ML-r²SCAN+rVV10 with HSE06 band edges gives C2/m MnPS3(001) on P2/c YTaO4(11-1), fit 3 a valence band offset Ev(MnPS₃) − Ev(YTaO₄) of 1.26 eV.
ML-r²SCAN+rVV10 with HSE06 band edges gives the tribarium silicate (110)/CZTS (100) heterojunction a valence band offset Ev(Ba₃SiO₅) − Ev(Cu₂ZnSnS₄) of -1.35 eV.